Values estimated by a neural network for materials that may not exist (not simulated directly)

Crystal  Symmetry  Case  Functional  Remark  Result
MnPt (101) (P4/mmm) covered by Gd3GaO6 (110) (Cmc21)  -  -  ML-r2SCAN+rVV10  this method failed a lab check  work of separation 1.50 J/m²
NdIr2Ge2  P4/nmm  -  ML-r2SCAN  -  plasma frequency 3.96 eV
silicon monoselenide  Cmc21  -  ML-r2SCAN+rVV10  -  hole mass 0.56 m_e
NaTaWN4  Pna21  -  ML-r2SCAN+rVV10  -  shear modulus 30.3 GPa
amorphous Ga38As42Sb20 (at.%)  -  -  ML-HSE06  a learned potential made the glass  estimated gap without tail states 1.67 eV
Sr2MnO4  I41/acd  O vacancy migration, ion charge: -2, path: the easiest  ML-r2SCAN+U on a learned potential's paths  -  migration barrier 0.97 eV
amorphous Zr37Pt31La22Ti10 oxide  -  -  ML-r2SCAN+rVV10  a learned potential made the glass  formation energy -3.00 eV/atom
lanthanum tantalate  P21/c  Vac(O), growth conditions giving the lowest defect formation energy  ML-r2SCAN with HSE06 band edges  further charges may be stable  formation energy with Fermi level in mid gap -1.61 eV